Approximate values: calculated results with some random noise added.

The entry for H as an interstitial at the interface of Si0.5Ge0.5 on Si(001) (1.69×10¹⁴ per cm²) (remark: the alloy is an ordered stand-in) records the approximate HSE06 energy difference, interstitial in the Si interior minus principal interface site as -0.01 eV.
Based on approximate HSE06, the relative energy when substituting for Ge in the first Ge atomic layer (main interface site = 0) for B incorporated on Ge or Si sites at the boundary between the Ge layer and the underlying Si(110) (1.59×10¹⁴ per cm²) is estimated at about 0.09 eV.
In the case of the Si0.75Ge0.25/Si(110) heterostructure with an interfacial Ge or Si atom replaced by Ga (1.19×10¹⁴ per cm²) (remark: the alloy is an ordered stand-in), the ΔE vs. main interface site (Si site, Si0.75Ge0.25 atomic layer 1) from approximate HSE06 is about 0.00 eV.
Modelling the Si0.5Ge0.5/Si(110) heterostructure with an interfacial Ge or Si atom replaced by S (1.19×10¹⁴ per cm²) (remark: the alloy is an ordered stand-in) with approximate HSE06, one finds that the ΔE vs. main interface site (Ge site, Si0.5Ge0.5 atomic layer 1) is -0.01 eV.
In the case of Tl in place of Ge or Si at the interface of Si0.5Ge0.5 on Ge(001) (1.55×10¹⁴ per cm²) (remark: the alloy is an ordered stand-in), the site energy when replacing a host atom in the second germanium atomic layer, with the main interface site taken as zero from approximate r2SCAN is 0.01 eV.
Approximate HSE06 energy at an interstitial site in the interface with respect to the main interfacial site for the O interstitial at the interface between Ge and the Si(001) substrate (1.69×10¹⁴ per cm²) (remark: a nearly equal site gives another shift): 0.0 eV.
Question: For Sb in place of As at the interface of In0.25Ga0.75As on GaAs(001) (1.56×10¹⁴ per cm²), what is the energy for As-site substitution in the second GaAs atomic layer with respect to the main interfacial site in approximate r2SCAN? Answer: about 0.03 eV.
